Surrogate-model predictions for known or invented materials (not simulated directly).

ML-DFT (r2SCAN) run on tantalum niobium telluride (Ta2NbTe6) (P-6m2), (11-23)-oriented surface finished: direction-averaged surface stress (tensile positive) = 0.21 N/m
ML-DFT (r2SCAN) run on hafnium silver germanide (HfAg2Ge) (Fm-3m), (110)-oriented surface finished: direction-averaged surface stress (tensile positive) = 2.65 N/m